ML estimates for known or invented materials (not first-principles results).

Q: What does ML-r²SCAN and r²SCAN+rVV10 give for tetragonal Al2BaS4 (P4/nbm)?
A: The ε(0) is 8.

Task: estimate the ML-r²SCAN+rVV10 with HSE06 band edges result for the Zr5Al3C(10-10)/CaZn2As2(0001) contact (remark: this method failed a lab check).
Answer: Schottky barrier height for electrons 0.6 eV

Task: estimate the ML-r2SCAN result for tetragonal Ge2Ni9Pd (P4/mmm).
Answer: bulk modulus B 209 GPa

Task: estimate the ML-r2SCAN result for BaMg2MoIr4O15 (P-31m).
Answer: shear modulus μ 42 GPa

Task: estimate the ML-HSE06 result for an As-on-S substitution in tetragonal BiGa2S4 (P4/nnc) (remark: further charges may be stable).
Answer: (0/+) level relative to the valence band maximum 0.7 eV

Q: What does ML-HSE06 give for monoclinic MgO4Rh2 (C2)?
A: The electronic part of the relative permittivity (εel) is 5.6.

Q: What does ML-r2SCAN give for W4Rh (P42/mmc)?
A: The shear modulus μ is 146 GPa.

Task: estimate the ML-r2SCAN result for rhombohedral AgCu4Sm (R-3m).
Answer: plasma frequency ωp 4.0 eV